README: all listed values are machine-learned estimates of what the stated method would give and should not be cited as calculations or measurements. Some random noise has been added.

Method: estimated r2SCAN; property: minimum segregation energy (interface minus semiconductor interior, at the most favourable site); structure: the Mg_Si substitutional defect at the interface of V3Pt on Si(111) (remark: an idealized interface); value: -1.87 eV.
Estimated r2SCAN predicts the segregation energy (negative when the best interface site is more stable than a site inside the semiconductor) for substitutional In on the Si site sitting between the LaC2 film and the Si(001) surface (remark: an idealized interface) to be -1.22 eV.
[estimated r2SCAN] The solute segregation energy (energy with the dopant at its preferred interface site less that with it in the semiconductor) for the Pd interstitial at the interface between IrGe and Si(111) (remark: an idealized interface) is -1.7 eV.
In the case of a substitutional B atom at the interface of La (fcc) on Ge(110) (remark: an idealized interface), the interface segregation energy (lowest-energy interface site minus semiconductor bulk site) from estimated r2SCAN is -0.56 eV.
For Sb on a host lattice site at the buried interface of CaAl2-covered Si(111) (remark: an idealized interface), the segregation energy (energy change on moving the dopant from inside the semiconductor to its most stable interface site) expected from estimated r2SCAN is about -1.14 eV.
For the LaSi2 (ThSi2 type)/Ge(001) heterointerface hosting the F interstitial (remark: an idealized interface), estimated r2SCAN gives the interfacial segregation energy (energy at the preferred interface site, taking the semiconductor interior as zero) as -2.8 eV.
